Calculated results with some random noise added

We ran approximate HSE06 on a nearest-neighbor pair of substitutional Te on the Si sublattice and substitutional As on the Si sublattice in diamond cubic Si and found that its complex binding energy, As_Si(+1) + Te_Si(0) → As_Si–Te_Si(+1) is 0.93 eV.